interface between V (110) and wurtzite-type ZnO (11−20) by ML-r²SCAN+rVV10 (remark: this method failed a lab check) -> work of separation (WoS) 3.0 J/m2